Approximate values from a learned model (not simulated directly).

formula & symmetry & system & theory & remark & (0/−) acceptor level above the valence band [eV] \\
\hline
As2Te3 (arsenic tritelluride) & P2_1/c & Te-site vacancy (V(Te)) & ML-DFT-HSE06 & further charges may be stable & 0.85 \\
Ba2ZnSb2 & Ibam & K-for-Ba substitution (K(Ba)) & ML-r2SCAN+rVV10 with HSE06 band edges & further charges may be stable & 0.02 \\
HgCd2Se3 & Cc & Li-for-Cd substitution (Li(Cd)) & ML-r2SCAN+rVV10 with HSE06 band edges & further charges may be stable & 0.01 \\
Ag2ZnGeS4 & I-4 & Ag-on-Zn antisite (Ag(Zn)) & ML-r2SCAN with HSE06 band edges & further charges may be stable & 0.56 \\
Cu2ZnGeS4 & Pmn21 & Al on Ge's site & ML-DFT-HSE06 & further charges may be stable & 0.08 \\
NaPaSe2S & Cmcm & Pa-site vacancy (V(Pa)) & ML-DD-RSH-CAM & further charges may be stable & 1.03 \\
Gd2GaSbO7 & Imma & O-site vacancy (V(O)) & ML-DD-RSH-CAM & further charges may be stable & 5.06 \\
Cd2Ge3O8 & C2/m & O self-interstitial (O(i)) & ML-DFT-HSE06 & further charges may be stable & 2.89 \\
MgP2O6 & C2/c & Si on O's site & ML-r2SCAN with HSE06 band edges & further charges may be stable & 4.52 \\
Cs4Mg3H10 & Cmce & Li-for-Mg substitution (Li(Mg)) & ML-r2SCAN with HSE06 band edges & further charges may be stable & 1.47 \\
Bi2Te2O5(TeO3)2 & P2_1/c & N-for-Te substitution (N(Te)) & ML-r2SCAN with HSE06 band edges & further charges may be stable & 1.33 \\
LaNbO4 (lanthanum niobate) & C2/c & Nb self-interstitial (Nb(i)) & ML-r2SCAN with HSE06 band edges & further charges may be stable & 4.43 \\
Sr2SnO4 (strontium orthostannate) & Cmce & Li-for-Sr substitution (Li(Sr)) & ML-DD-RSH-CAM & further charges may be stable & 2.26 \\
InSbSe3 & C2/m & Se on Sb's site & ML-DFT-HSE06 & further charges may be stable & 0.43 \\
ZnSiAs2 & I-42d & O on As's site & ML-DFT-HSE06 & further charges may be stable & 0.93 \\
CdAl2Te4 & I-4 & Fe on Te's site & ML-DFT-HSE06 & further charges may be stable & 1.18 \\